Machine-learning estimates, not calculations

When K2SO4(001)/Zn2V2O7(111) is calculated with estimated r2SCAN+rVV10, the ideal work of separation is 0.42 J/m².
When P31c Si3N4(10-10) on Pnma CaTiO3(001) is calculated with estimated r2SCAN+rVV10, the ideal work of separation is 3.32 J/m².
When P63mc ZnS(10-10) on P6/mmm Li3N(11-20) is calculated with estimated r2SCAN+rVV10, the ideal work of separation is 1.54 J/m².
We ran estimated r2SCAN+rVV10 on a CoAl(110)/anti-anatase-type Mo2N(101) stack (remark: this method has passed no lab check, and failed one on pairs that react) and found that its ideal work of separation is 3.48 J/m².